Surrogate-model predictions

| Formula | Symmetry | System | Theory | Result |
|---|---|---|---|---|
| wurtzite ZnO | P63mc | vacancy of O next to interstitial Cu | ML-estimated HSE06 | E_b (energy cost of separating the pair) for (V(O)–Cu(i))^•••• formed from V(O)^•• + Cu(i)^•• -1.53 eV |
| C | Fd-3m | N(i)-Mg(C) pair | estimated HSE06 | E_b (energy cost of separating the pair) for (Mg(C)–N(i))′ formed from Mg(C)′ + N(i)^× 3.52 eV |
| α-Al2O3 | R-3c | Sn(Al)-Hf(Al) pair | estimated HSE06 | E_b (energy cost of separating the pair) for neutral defects 2.62 eV |
| InP | - | V(P)-Ga(P) pair | ML-HSE06 | E_b (energy cost of separating the pair) for neutral defects 1.21 eV |
| β-Ga2O3 | C2/m | Ga(i)-Y(Ga) pair | estimated HSE06 | E_b (energy cost of separating the pair) for neutral defects 0.23 eV |
| monoclinic HfO2 | P2_1/c | H(i)-As(Hf) pair | ML-HSE06 | E_b (energy cost of separating the pair) for (As(Hf)–H(i))^•• formed from As(Hf)^• + H(i)^• 0.2 eV |
| ceria (CeO2) | Fm-3m | Mn(i)-Cl(O) pair | surrogate HSE06 | E_b (energy cost of separating the pair) for (Cl(O)–Mn(i))^• formed from Cl(O)^• + Mn(i)^× 0.25 eV |
| HfSiO4 | I4_1/amd | Y(Hf)-Ga(Si) pair | ML-estimated HSE06 | E_b (energy cost of separating the pair) for (Ga(Si)–Y(Hf))′′ formed from Ga(Si)′ + Y(Hf)′ -0.41 eV |
| AlN | - | Na(i)-Li(Al) pair | surrogate HSE06 | E_b (energy cost of separating the pair) for (Li(Al)–Na(i))^× formed from Li(Al)′ + Na(i)^• 1.34 eV |
| α-quartz SiO2 | P3_221 | O(i)-B(Si) pair | ML-HSE06 | E_b (energy cost of separating the pair) for (B(Si)–O(i))′′′ formed from B(Si)′ + O(i)′′ -1.65 eV |
| bixbyite In2O3 | Ia-3 | Ti(In)-Si(In) pair | ML-predicted HSE06 | E_b (energy cost of separating the pair) for (Si(In)–Ti(In))^•• formed from Si(In)^• + Ti(In)^• -0.03 eV |
| GaN | - | Na(Ga)-Cd(Ga) pair | ML-predicted HSE06 | E_b (energy cost of separating the pair) for (Cd(Ga)–Na(Ga))′′′ formed from Cd(Ga)′ + Na(Ga)′′ -0.98 eV |
| 4H-SiC | P63mc | Be on C's site next to Sc on Si's site | ML-estimated HSE06 | E_b (energy cost of separating the pair) for (Be(C)–Sc(Si))^•• formed from Be(C)^• + Sc(Si)^× + h⁺ 2.1 eV |
| Si | - | defect pair of interstitial C and substitutional vanadium | ML-HSE06 | E_b (energy cost of separating the pair) for (vanadium(Si)–C(i))^× formed from vanadium(Si)^× + C(i)^× 1.31 eV |
| monoclinic ZrO2 | P2_1/c | P(Zr)-F(O) pair | ML-predicted HSE06 | E_b (energy cost of separating the pair) for (F(O)–P(Zr))^× formed from F(O)^• + P(Zr)′ 0.52 eV |
| tetragonal SrTiO3 | I4/mcm | Na(i)-Ag(Ti) pair | surrogate HSE06 | E_b (energy cost of separating the pair) for neutral defects 3 eV |
| InGaZnO4 | P2/m | Zr(Zn)-Li(In) pair, modeled as an ordered alloy | estimated HSE06 | E_b (energy cost of separating the pair) for (Li(In)–Zr(Zn))^•• formed from Li(In)^× + Zr(Zn)^•• 0.31 eV |
| MgO | - | N(i)-S(O) pair | estimated HSE06 | E_b (energy cost of separating the pair) for p-type limit, E_F = E_v 0.32 eV |
| cubic BAs | - | V(As)-Mo(B) pair | ML-predicted HSE06 | E_b (energy cost of separating the pair) for E_F = E_v + E_g/2 3.01 eV |
| rutile GeO2 | P42/mnm | P on Ge's site next to Sn on Ge's site | estimated HSE06 | E_b (energy cost of separating the pair) for (P(Ge)–Sn(Ge))′ formed from P(Ge)′ + Sn(Ge)^× 0.16 eV |
| 2H-WS2 | P63/mmc | interstitial Be next to interstitial Li | ML-HSE06 | E_b (energy cost of separating the pair) for n-type limit, E_F = E_c 0.32 eV |
| rutile SnO2 | P42/mnm | Mg on Sn's site next to interstitial Ni | surrogate HSE06 | E_b (energy cost of separating the pair) for p-type limit, E_F = E_v 1.67 eV |
| zinc-blende GaAs | F-43m | interstitial F next to interstitial H | ML-HSE06 | E_b (energy cost of separating the pair) for E_F = E_v + E_g/2 0.95 eV |
| HfZrO4 | Pc | Be on Zr's site next to La on Hf's site, an ordered alloy | estimated HSE06 | E_b (energy cost of separating the pair) for (Be(Zr)–La(Hf))^× formed from Be(Zr)^• + La(Hf)′ 1.61 eV |